Estimated by a model fitted to DFT

Task: estimate the estimated r2SCAN+rVV10 result for Pm-3m Cu3Au(110) on Im-3m Mo(110).
Answer: ideal work of separation 3.66 J/m²

Task: estimate the estimated r2SCAN+rVV10 result for P6/mmm TiB2(10-11) on Pm-3m LiTl(110).
Answer: ideal work of separation 1.9 J/m²

Q: What does estimated r2SCAN+rVV10 give for cubic potassium zinc fluoride (110) on cubic calcium oxide (100)?
A: The ideal work of separation is 0.84 J/m².

Q: What does estimated r2SCAN+rVV10 give for hexagonal zirconium(10-11) on hexagonal tungsten diselenide (0001) (remark: this method failed a lab check: work of separation)?
A: The ideal work of separation is 1.81 J/m².

Q: What does estimated r2SCAN+rVV10 give for hexagonal tungsten mononitride (10-12) on rock-salt holmium arsenide (100)?
A: The ideal work of separation is 2.72 J/m².

Q: What does estimated r2SCAN+rVV10 give for γ-AgI(100) on cubic lead sulfide (100)?
A: The ideal work of separation is 0.38 J/m².

Task: estimate the estimated r2SCAN+rVV10 result for β-Ta<sub>2</sub>N(0001) on cubic tin telluride (100) (remark: this method failed a lab check: work of separation).
Answer: ideal work of separation 2.71 J/m²

Task: estimate the estimated r2SCAN+rVV10 result for Pm-3m ErMg(111) on Fd-3m LaMg2(100).
Answer: ideal work of separation 1.98 J/m²

Q: What does estimated r2SCAN+rVV10 give for orthorhombic Na<sub>3</sub>AgO<sub>2</sub>(110) on tetragonal zinc silicon arsenide (101)?
A: The ideal work of separation is 1.1 J/m².

Q: What does estimated r2SCAN+rVV10 give for fcc rhodium(111) on orthorhombic ditungsten carbide (010)?
A: The ideal work of separation is 5.51 J/m².

Task: estimate the estimated r2SCAN+rVV10 result for P-6m2 MoP(10-11) on Pnma BaBr2(001) (remark: this method failed a lab check: work of separation).
Answer: ideal work of separation 0.83 J/m²

Q: What does estimated r2SCAN+rVV10 give for P2/c InNbO4(010) on P63mc GaN(10-10)?
A: The ideal work of separation is 2.21 J/m².

Q: What does estimated r2SCAN+rVV10 give for hexagonal BaAg<sub>5</sub>(10-10) on orthorhombic Pd<sub>3</sub>S(111)?
A: The ideal work of separation is 2.54 J/m².

Q: What does estimated r2SCAN+rVV10 give for B2 PrMg(100) on double perovskite tricalcium tungstate (010) (remark: this method failed a lab check: work of separation)?
A: The ideal work of separation is 1.96 J/m².

Task: estimate the estimated r2SCAN+rVV10 result for Pm-3m YB6(110) on Fm-3m Au(111).
Answer: ideal work of separation 2.13 J/m²

Q: What does estimated r2SCAN+rVV10 give for tetragonal dimolybdenum boride (101) on monoclinic niobium ditelluride (10-1)?
A: The ideal work of separation is 1.92 J/m².

Q: What does estimated r2SCAN+rVV10 give for Im-3m Fe(111) on I4/m Ti5Se4(110)?
A: The ideal work of separation is 1.95 J/m².

Task: estimate the estimated r2SCAN+rVV10 result for hexagonal PtSn(10-11) on tetragonal molybdenum disilicide (101).
Answer: ideal work of separation 2.73 J/m²

Q: What does estimated r2SCAN+rVV10 give for chromium(110)/bismuth oxide (−101) (bismite structure) (remark: this method failed a lab check: a work of adhesion's change between two substrates)?
A: The ideal work of separation is 2.09 J/m².

Task: estimate the estimated r2SCAN+rVV10 result for cubic copper(I) iodide (110) on rhombohedral RbLuO<sub>2</sub>(0001).
Answer: ideal work of separation 0.4 J/m²

Q: What does estimated r2SCAN+rVV10 give for cubic SrTl(110) on tetragonal NbPd<sub>3</sub>(112)?
A: The ideal work of separation is 2.46 J/m².

Task: estimate the estimated r2SCAN+rVV10 result for cerium(111)/osmium diboride (210) (ruthenium diboride structure) (remark: this method has passed no lab check, and failed one on pairs that react).
Answer: ideal work of separation 3.81 J/m²

Q: What does estimated r2SCAN+rVV10 give for orthorhombic iridium monosilicide (101) on body-centered tetragonal indium(110)?
A: The ideal work of separation is 2.04 J/m².

Q: What does estimated r2SCAN+rVV10 give for hexagonal technetium(10-10) on cubic TbHg(100)?
A: The ideal work of separation is 3.57 J/m².